Estimates, from a fitted model

Columns: ML-estimated optical refractive index; ML-estimated melting temperature [K]
NaMg4P3 = 2.78 1500
CdAg2I4 = 2.12 620
Ba3Co2Br2O5 = 1.97 1500
K3TiF6 = 1.39 1100
MgZrMn2F10 = 1.46 1200
K2SrCr2O8 = 1.84 1200
Rb0.98Cs0.02Cl = 1.49 970
RbCd3I7 = 2.08 670
monoclinic CdCoGe2O6 (P21/c, #14) = 1.91 1500
Si0.25Ge0.75O2 = 1.68 1400
Pt0.75Pd0.25I2 (P-3m1) = 3.11 730
tetragonal MgTe3 (P-421m, #113) = 3.85 890
elpasolite Rb2NaGaF6 = 1.42 1200
Ca2MgP2(Li2O5)2 = 1.66 1500
CaHfF6 = 1.34 1400
NH4ZnF3 = 1.46 580
Sc4B2O9 = 1.91 2100
Sr6Cr2Co2Se3O20 = 1.86 1600
Rb2CdI4 (Pnma) = 1.81 680
Sr2Zn8Te9Se = 2.80 1300
CrLi3O8 = 1.93 690
Al0.9Ga0.1KSe2 = 2.04 1100
Mo0.77W1.23Se4 = 4.09 1500
Zn0.8Mg0.2As2 = 3.34 1000